Estimated by a model fitted to DFT

- rhombohedral LaAlO3, 0 state of interstitial Mo atoms: ML-r2SCAN migration barrier 1.7 eV
- NiSi2, Si-site Pd with an adjacent Si vacancy, fluorite-type: ML-r2SCAN migration barrier 1.69 eV
- Cu, As substituting Cu and migrating via a Cu vacancy, fcc: ML-estimated r2SCAN migration barrier 0.88 eV
- Ga2O3 (space group C2/m), B migration by the interstitial mechanism, β-phase, charge -1: estimated r2SCAN long-range migration barrier 1.62 eV
- monoclinic ZrO2, interstitial Fe atoms with charge +4: estimated r2SCAN hopping barrier for long-range diffusion 2.81 eV
- ZrSiO4 (space group I41/amd), interstitial As with charge +3, zircon-type: ML-r2SCAN rate-limiting migration barrier 1.32 eV
- Si2N2O (space group Cmc21), +3 state of In_i, orthorhombic: surrogate r2SCAN diffusion barrier 1 eV
- α-quartz SiO2, Ge on interstitial sites [-2]: ML-estimated HSE06 hopping barrier for long-range diffusion 0.96 eV
- 4H-SiC, Sn(Si) diffusing via V(Si) [-1]: surrogate r2SCAN hopping barrier for long-range diffusion 3.78 eV
- wurtzite AlN, diffusion of interstitial vanadium, q = +1: estimated HSE migration barrier 2.38 eV
- ZnTe, Si on interstitial sites [0], zinc-blende: surrogate r2SCAN migration enthalpy 0.59 eV
- BAs (space group F-43m), Ge migration by the interstitial mechanism, zinc-blende, charge +2: surrogate r2SCAN migration barrier 1.91 eV
- ZnSe (space group F-43m), interstitial Cr diffusion, zinc-blende, charge +2: surrogate HSE06 rate-limiting migration barrier 0.72 eV
- Ge (space group Fd-3m), Mn_Ge-V_Ge pair in charge state -1, diamond-cubic: surrogate r2SCAN migration barrier 0.96 eV
- Al2O3, Nb interstitial in charge state +4, θ-phase: ML-HSE06 activation energy for migration 1.73 eV
- CdTe (space group F-43m), Cu migration by the interstitial mechanism, zinc-blende, charge 0: ML-predicted r2SCAN kinetic barrier to long-range diffusion 0.36 eV